Estimates, from a fitted model

For each compound: ML-estimated cell parameter c [Å]; ML-estimated heat conductivity [W/(m K)]; ML-estimated shear modulus [GPa]
rhombohedral Al2Ag6Ba3I6O18 (R-3) 17.09, 0.59, 21.1
tetragonal EuAl2Au2 (I4/mmm) 9.98, 24.5, 33.9
tetragonal TbNbPO (P4/nmm) 11.87, 9.1, 77
trigonal GaSeS (P-3m1) 7.31, 1.91, 17.8
tetragonal BaLa2MgS5 (I4/mcm) 14.23, 1.05, 33.4
Ba3FeB3O9 (P63cm) 10.10, 2.86, 39.2
hexagonal La2Sb3H3O9 (P63/m) 7.03, 1.51, 25.0
rhombohedral Co3Al0.2In1.8S2 (R-3m) 14.87, 2.29, 53